# Neural-network predictions for materials that may not exist (not first-principles results)

According to ML-hybrid DFT (HSE06), Li2MgTi2N4 (R-3m) has a predicted band-gap energy of 1.62 eV. At the ML-hybrid DFT (HSE06) level, Cs2MgGe4 (Imm2) shows a predicted band-gap energy of 1.80 eV.